Within ML-r2SCAN, silver thioantimonite (R3c) is found to have a dimensionless Fröhlich coupling strength for electrons of 0.85.

Within ML-r2SCAN, HgK2Te (P4/mmm) is found to have a dimensionless Fröhlich coupling strength for electrons of 1.78.

Within ML-r2SCAN, Co3LaO6 (P-1) is found to have a dimensionless Fröhlich coupling strength for electrons of 2.45.

In3AgTe5 (P1) was studied in ML-r2SCAN, where its dimensionless Fröhlich coupling strength for electrons equals 0.256.

Within ML-r2SCAN, Rh2MgSe4 (Fd-3m) is found to have a dimensionless Fröhlich coupling strength for electrons of 0.106.

Within ML-r2SCAN, Fe2Ba5O8 (I4/mmm) is found to have a dimensionless Fröhlich coupling strength for electrons of 3.8.

Within ML-r2SCAN, GaCuSeTe (Cc) is found to have a dimensionless Fröhlich coupling strength for electrons of 0.092.

Within ML-r2SCAN, C4H4N6O2 (P21/c) is found to have a dimensionless Fröhlich coupling strength for electrons of 3.9.

Within ML-r2SCAN, Ac2ZnSiN4 (I-42m) is found to have a dimensionless Fröhlich coupling strength for electrons of 1.24.

SrBi2O4 (P2/m) was studied in ML-r2SCAN, where its dimensionless Fröhlich coupling strength for electrons equals 2.53.

Within ML-r2SCAN, FrHSO4 (P2_1/c) is found to have a dimensionless Fröhlich coupling strength for electrons of 4.2.

Cd2Ti9S8O44 (Pc) was studied in ML-r2SCAN, where its dimensionless Fröhlich coupling strength for electrons equals 9.0.

Within ML-r2SCAN, Be3Mg3N4 (C2/m) is found to have a dimensionless Fröhlich coupling strength for electrons of 1.22.

Within ML-r2SCAN, Ga2ZnO2S2 (C2) is found to have a dimensionless Fröhlich coupling strength for electrons of 0.83.

Within ML-r2SCAN, Ir3SnCu4LaS9 (Pnma) is found to have a dimensionless Fröhlich coupling strength for electrons of 0.50.

Within ML-r2SCAN, V2ZnNa2S5 (Cm) is found to have a dimensionless Fröhlich coupling strength for electrons of 2.58.

Mg2CaS3 (P-3m1) was studied in ML-r2SCAN, where its dimensionless Fröhlich coupling strength for electrons equals 1.67.

Within ML-r2SCAN, KP4 (P2_1/c) is found to have a dimensionless Fröhlich coupling strength for electrons of 1.82.

In2MgGeN4 (I-42m) was studied in ML-r2SCAN, where its dimensionless Fröhlich coupling strength for electrons equals 0.349.

Within ML-r2SCAN, laurionite-type barium hydroxide iodide is found to have a dimensionless Fröhlich coupling strength for electrons of 2.86.

Na6Ca2Ag3Sb3P2 (P-4m2) was studied in ML-r2SCAN, where its dimensionless Fröhlich coupling strength for electrons equals 0.58.

RbCr(CO3)F (P1) was studied in ML-r2SCAN, where its dimensionless Fröhlich coupling strength for electrons equals 10.5.

Within ML-r2SCAN, DySF (P4/nmm) is found to have a dimensionless Fröhlich coupling strength for electrons of 1.36.

NbLi2O3 (C2/m) was studied in ML-r2SCAN, where its dimensionless Fröhlich coupling strength for electrons equals 2.92.